Surrogate-model predictions

estimated r²SCAN+rVV10 run on Fm-3m DyH2(111) on Fm-3m ThGe(100) finished: work of separation = 1.59 J/m²
estimated r²SCAN+rVV10 run on film of tetragonal Hf2Ge(211) on monoclinic MgWO4(010) (remark: this method failed a lab check: work of separation) finished: work of separation = 1.35 J/m²
estimated r²SCAN+rVV10 run on Fd-3m TiW(100) [bcc (100)] on Pm-3m TiTc(110) finished: work of separation = 4.58 J/m²
estimated r²SCAN+rVV10 run on Fm-3m Pd(110) on F-43m AlP(111)A (remark: this method failed a lab check: work of separation) finished: work of separation = 3.35 J/m²
estimated r²SCAN+rVV10 run on K(110) coating on fluorite-type CeO2(111) (remark: this method failed a lab check: a work of adhesion's change between two substrates) finished: work of separation = 1.03 J/m²
estimated r²SCAN+rVV10 run on Ba(110) coating on Mo-terminated CuAl2-type Mo2B(001) (remark: this method has passed no lab check, and failed one on pairs that react) finished: work of separation = 1.95 J/m²
estimated r²SCAN+rVV10 run on film of bcc V(110) on rhombohedral KTbS2(10-14) (remark: this method failed a lab check: work of separation) finished: work of separation = 2.07 J/m²
estimated r²SCAN+rVV10 run on film of tetragonal Hf2Ge(112) on trigonal La2O2S(0001) (remark: this method failed a lab check: work of separation) finished: work of separation = 1.63 J/m²
estimated r²SCAN+rVV10 run on film of pyrochlore Bi2Ru2O7(110) on CsCl-type TmTl(110) finished: work of separation = 3.73 J/m²
estimated r²SCAN+rVV10 run on film of trigonal MgI2(01-11) on cubic Ge(100) finished: work of separation = 0.47 J/m²
estimated r²SCAN+rVV10 run on film of hexagonal MoN(10-10) on tetragonal Cu2HgGeS4(001) (remark: this method failed a lab check: work of separation) finished: work of separation = 1.4 J/m²
estimated r²SCAN+rVV10 run on film of L12 VRh3(100) on hcp Lu(10-10) finished: work of separation = 4.71 J/m²
estimated r²SCAN+rVV10 run on AgMg(110) coating on TiO2-terminated cubic perovskite-type SrTiO3(001) (remark: this method failed a lab check: a work of adhesion's change between two substrates) finished: work of separation = 1.29 J/m²
estimated r²SCAN+rVV10 run on La(111) coating on W-terminated CuAl2-type W2B(001) (remark: this method has passed no lab check, and failed one on pairs that react) finished: work of separation = 3.19 J/m²
estimated r²SCAN+rVV10 run on Cmcm Pd3Te2(110) on P-6m2 ZrTe(11-20) finished: work of separation = 1.99 J/m²
estimated r²SCAN+rVV10 run on P63/mmc Zr(10-11) on I-42m Cu2CdSnTe4(103) (remark: this method failed a lab check: work of separation) finished: work of separation = 2.64 J/m²
estimated r²SCAN+rVV10 run on film of zircon-type GdVO4(100) on zircon-type TbAsO4(100) finished: work of separation = 1.66 J/m²
estimated r²SCAN+rVV10 run on Im-3m Ta(110) on P4/n SrBr2(100) (remark: this method failed a lab check: work of separation) finished: work of separation = 0.83 J/m²
estimated r²SCAN+rVV10 run on Pnma CoB(110) on Fd-3m ZnAl2O4(100) (remark: this method failed a lab check: work of separation) finished: work of separation = 2.88 J/m²
estimated r²SCAN+rVV10 run on film of monoclinic TiO(201) on monoclinic Nb2Se3(10-1) finished: work of separation = 1.52 J/m²
estimated r²SCAN+rVV10 run on film of orthorhombic Ta5B6(111) on bcc Na(100) finished: work of separation = 1.36 J/m²
estimated r²SCAN+rVV10 run on film of tetragonal MoO2(101) on orthorhombic IrGe(011) finished: work of separation = 1.6 J/m²
estimated r²SCAN+rVV10 run on Cmcm CrB(111) on P-31m Li2ZrF6(20-21) (remark: this method failed a lab check: work of separation) finished: work of separation = 0.23 J/m²
estimated r²SCAN+rVV10 run on film of bcc W(100) on tetragonal NbAs(001) finished: work of separation = 5 J/m²
estimated r²SCAN+rVV10 run on I-42m Cu2ZnSiTe4(110) on Fm-3m Rb2Te(110) finished: work of separation = 0.56 J/m²
estimated r²SCAN+rVV10 run on Pm-3m YB6(110) on Fm-3m CrN(100) (remark: this method failed a lab check: work of separation) finished: work of separation = 2.88 J/m²
estimated r²SCAN+rVV10 run on film of tetragonal LaOCl(001) on orthorhombic InPO4(001) finished: work of separation = 0.51 J/m²
estimated r²SCAN+rVV10 run on film of α-MoGe2(101) on fcc Ni(100) finished: work of separation = 3.9 J/m²
estimated r²SCAN+rVV10 run on Pnma LaInO3(001) on R-3 Ba2BiSbO6(10-14) finished: work of separation = 1.82 J/m²
estimated r²SCAN+rVV10 run on film of rhombohedral NaYS2(10-14) on orthorhombic BiInO3(110) finished: work of separation = 0.8 J/m²
estimated r²SCAN+rVV10 run on film of rutile IrO2(110) on rock-salt NdS(100) finished: work of separation = 3.11 J/m²
estimated r²SCAN+rVV10 run on film of cubic AuZn(100) on cubic BaMoO3(100) finished: work of separation = 1.57 J/m²